ML estimates for known or invented materials:

Crystal & Symmetry & Method & m_e* [m0] \\
\hline
orthorhombic GaZn2PN4 & #31 & ML-r2SCAN, without spin-orbit coupling, over all directions & 0.29 \\
cubic rubidium hydride & #225 & ML-r2SCAN meta-GGA & 0.48 \\
monoclinic Ta3BiO9 & #11 & ML-r2SCAN+rVV10 & 1.25 \\
monoclinic BaSrB4Pd4O16 & #11 & ML-r2SCAN meta-GGA & 2.47 \\
monoclinic CrGaS3 & #15 & ML-r2SCAN+U & 2.63 \\
rhombohedral Zr2Ba3O7 & #148 & ML-HSE06 with spin-orbit coupling where it matters, over all directions & 0.76 \\
tetragonal Zn4AsPI2 & #82 & ML-r2SCAN meta-GGA & 0.163 \\
Ba3W2O9 & C2/c & ML-HSE06 with spin-orbit coupling where it matters, over all directions & 1.78 \\
Ca3Sc2O5Br2 & I4/mmm & ML-r2SCAN+rVV10 & 0.83 \\
triclinic C9H9NNaO7VS & #2 & ML-r2SCAN+rVV10 & 12.5 \\
SrNdAlO4 & Pna21 & ML-r2SCAN, over all directions & 1.15 \\
triclinic FeBiCaSbO6 & #1 & ML-r2SCAN+U & 0.91 \\
orthorhombic calcium selenogallate & #66 & ML-r2SCAN+rVV10 & 0.38 \\
monoclinic Mn6SrO12 & #12 & ML-r2SCAN+U & 4.0 \\
orthorhombic CaSc2H8 & #71 & ML-r2SCAN meta-GGA & 0.85 \\
Ce2PON & P3m1 & ML-r2SCAN meta-GGA & 11.0 \\